At the ML-HSE06 with spin–orbit coupling level, an InGaP (In fraction 0.5)/GaPSb (Sb fraction 0.5) heterostructure, strained to Ge (001) (remark: this method failed a lab check) shows an electron barrier from the first layer into the second of 0.2 eV.
According to ML-HSE06 with spin–orbit coupling, an In0.125Ga0.875As0.8125P0.1875/AlAsSb (Sb fraction 0.5) heterostructure, strained to In0.0625Al0.9375P (001) (remark: this method failed a lab check) has an electron barrier from the first layer into the second of -0.3 eV.
At the ML-HSE06 with spin–orbit coupling level, an InGaAs (In fraction 0.6875)/AlGaSb (Al fraction 0.5625) heterostructure, strained to GaSb (001) (remark: this method failed a lab check) shows an electron barrier from the first layer into the second of 1.3 eV.
According to ML-HSE06 with spin–orbit coupling, In0.625Al0.375As/In0.25Ga0.75As on GaSb(001) (remark: this method failed a lab check) has an electron barrier from the first layer into the second of -0.4 eV.
According to ML-HSE06 with spin–orbit coupling, a GaAsP (P fraction 0.1875)/Al0.1875Ga0.8125As0.625P0.375 heterostructure, strained to GaAs (001) (remark: this method failed a lab check) has an electron barrier from the first layer into the second of 0.2 eV.
According to ML-HSE06 with spin–orbit coupling, a zinc telluride/Al0.375Ga0.625As0.0625Sb0.9375 heterostructure, strained to Zn0.5625Mg0.4375Te (001) (remark: this method failed a lab check) has an electron barrier from the first layer into the second of -0.4 eV.
According to ML-HSE06 with spin–orbit coupling, an In0.4375Ga0.5625As0.9375Sb0.0625/Al0.3125Ga0.6875P0.125Sb0.875 heterostructure, strained to In0.1875Al0.8125P (001) (remark: this method failed a lab check) has an electron barrier from the first layer into the second of 0.3 eV.
According to ML-HSE06 with spin–orbit coupling, In0.0625Al0.9375As0.25Sb0.75/Hg0.375Zn0.625S0.6875Se0.3125 on Si0.5Ge0.5(001) (remark: this method failed a lab check) has an electron barrier from the first layer into the second of -0.6 eV.
At the ML-HSE06 with spin–orbit coupling level, a ZnCdTe (Zn fraction 0.0625)/Hg0.5Mg0.5S0.125Se0.125Te0.75 heterostructure, strained to ZnTe (001) (remark: this method failed a lab check) shows an electron barrier from the first layer into the second of -0.4 eV.
According to ML-HSE06 with spin–orbit coupling, an In0.9375Ga0.0625P0.4375Sb0.5625/indium antimonide heterostructure, strained to InSb (110) (remark: this method failed a lab check) has an electron barrier from the first layer into the second of 0.5 eV.
According to ML-HSE06 with spin–orbit coupling, an InGaAs (In fraction 0.3125)/In0.75Al0.25As0.4375P0.5625 heterostructure, strained to GaAs (001) (remark: this method failed a lab check) has an electron barrier from the first layer into the second of 0.3 eV.
At the ML-HSE06 with spin–orbit coupling level, an In0.5Al0.5As0.9375P0.0625/InAlAs (In fraction 0.5625) heterostructure, strained to In0.625Al0.375As (001) (remark: this method failed a lab check) shows an electron barrier from the first layer into the second of -0.1 eV.
At the ML-HSE06 with spin–orbit coupling level, an AlAsP (P fraction 0.9375)/GaAsSb (Sb fraction 0.1875) heterostructure, strained to GaAs (001) (remark: this method failed a lab check) shows an electron barrier from the first layer into the second of 0.3 eV.
According to ML-HSE06 with spin–orbit coupling, GaAs0.0625Sb0.9375/Al0.75Ga0.25Sb on In0.25Al0.75Sb(001) (remark: this method failed a lab check) has an electron barrier from the first layer into the second of 0.7 eV.
According to ML-HSE06 with spin–orbit coupling, an AlGaN (Al fraction 0.3125)/MgZnO (Mg fraction 0.1875) heterostructure, strained to GaN (10−10) (remark: this method failed a lab check) has an electron barrier from the first layer into the second of -0.4 eV.
According to ML-HSE06 with spin–orbit coupling, an InAlAs (In fraction 0.9375)/ZnSeTe (Te fraction 0.9375) heterostructure, strained to InP (001) (remark: this method failed a lab check) has an electron barrier from the first layer into the second of 1.4 eV.